Estimates from a network trained on simulations for known or invented materials (not simulated directly).

ML-DFT-r2SCAN run on amorphous Ga53Sn30In17 oxide (remark: a learned potential made the glass) finished: total dielectric constant (electronic + ionic) = 13.4